Surrogate-model predictions

| Compound | Functional | Separation work [J m-2] |
|---|---|---|
| monoclinic Ca3V2O8 (100)/tetragonal Bi2O2Te (112) | surrogate r²SCAN+rVV10 | 1.2 |